Machine-learning estimates, not calculations

4H-SiC, extra, interstitial Mn atom beside Sb substituting for Si | ML-HSE06 | fixed-charge binding energy for Sb_Si(+1) + Mn_i(+1) → Sb_Si–Mn_i(+2) -0.43 eV
monoclinic HfO2, first-neighbour pair formed by one N atom in place of a host O atom and N on the O sublattice | surrogate HSE06 | binding energy for N_O(+2) + N_O(+2) → N_O–N_O(+4) 2.91 eV
diamond cubic Si (space group Fd-3m), Ag_Si-Mn_i pair | ML-estimated HSE06 | binding energy (positive if they attract) (between neutral defects) 2.03 eV
SiGe, ordered as zinc blende (the real alloy is random), Ga on Si's site next to Mg on Si's site | ML-HSE06 | binding energy (positive if they attract) (Fermi level at the conduction band's bottom) -0.63 eV
tungstenite (WS2) (space group P63/mmc), tantalum on the tungsten site next to substitutional yttrium on the tungsten sublattice | ML-estimated HSE06 | binding energy of the complex formed via Ta_W(-1) + Y_W(0) + h⁺ → Ta_W–Y_W(0) 0.34 eV
hexagonal La2O3, N substituting for O paired with Be substituting for La at nearest-neighbour distance | ML-estimated HSE06 | energy gain upon Be_La(-1) + N_O(+2) → Be_La–N_O(+1) 1.41 eV
hexagonal GaN, single H interstitial with the Li interstitial as its nearest neighbour | ML-predicted HSE06 | pair binding energy (H_i(-1) + Li_i(+1) → H_i–Li_i(0)) 1.02 eV
zinc-blende GaAs (space group F-43m), complex of a vacancy on the As site and interstitial Mn | surrogate HSE06 | neutral complex dissociation energy 2.04 eV
bulk 2H-WSe2, 1NN complex of one Ga atom in place of a host Se atom with one Be atom in an interstitial position | ML-HSE06 | binding energy (Fermi level at mid-gap) 1.64 eV
MgO (space group Fm-3m), strontium substituting for magnesium next to zirconium in place of one magnesium atom | estimated HSE06 | binding energy (positive if they attract) (between neutral defects) 0.21 eV
anatase (TiO2), C on Ti's site next to S on O's site | ML-estimated HSE06 | complex binding energy for total charge +8 2.25 eV
wurtzite AlN, substitutional Hf on the Al site and a single Co interstitial on neighbouring sites | ML-HSE06 | binding energy (positive if they attract) (between neutral defects) 1.19 eV
diamond, cobalt interstitial beside boron replacing a carbon atom | ML-estimated HSE06 | binding energy at E_F = the conduction band's bottom 0.02 eV
diamond-cubic Ge, F occupying one Ge site paired with one Ga atom in place of a host Ge atom at nearest-neighbour distance | ML-HSE06 | energy released by the reaction F_Ge(+3) + Ga_Ge(-1) → F_Ge–Ga_Ge(+2) 1.47 eV
2H-MoS2 (space group P63/mmc), Te_S-H_i pair | ML-estimated HSE06 | complex binding energy, Te_S(0) + H_i(+1) → Te_S–H_i(+1) 0.09 eV
Hf0.5Zr0.5O2 in hafnia's polar orthorhombic form, with Hf and Zr in alternate (001) planes, complex of W on the Hf sublattice and Mn on the Hf sublattice at nearest-neighbour separation | ML-HSE06 | binding energy (positive if they attract) (Fermi level at the conduction band's bottom) -1.17 eV
monoclinic ZrO2, In_Zr-H_i pair | ML-predicted HSE06 | binding energy of the pair in charge state -2 -0.08 eV
orthorhombic Si2N2O, As on the O site paired with a missing O atom | surrogate HSE06 | binding energy in the neutral charge state 0.63 eV
α-Al2O3, nearest-neighbor pair of an extra, interstitial Ni atom and the Al vacancy | ML-HSE06 | fixed-charge binding energy for v_Al(-3) + Ni_i(+2) → v_Al–Ni_i(-1) 4.31 eV
zinc-blende AlAs, Cl-on-As substitution adjacent to the Li interstitial | ML-predicted HSE06 | binding energy (attraction positive) for Cl_As(0) + Li_i(+1) + 2 e⁻ → Cl_As–Li_i(-1) 0.49 eV
α-quartz SiO2, As on Si's site next to Sr on Si's site | estimated HSE06 | energy released by the reaction As_Si(+1) + Sr_Si(-2) → As_Si–Sr_Si(-1) 2.54 eV
zinc-blende BAs, As on B's site next to interstitial F | ML-estimated HSE06 | binding energy for all-neutral constituents 2.1 eV
beta-Ga2O3 (space group C2/m), substitutional Hf on the Ga sublattice next to a C_i interstitial | surrogate HSE06 | binding energy with the Fermi level at the conduction band's bottom 0.21 eV
zinc-blende GaP, Al on the Ga site next to a Li interstitial | estimated HSE06 | binding energy (positive if they attract) (Al_Ga(0) + Li_i(+1) → Al_Ga–Li_i(+1)) -0.01 eV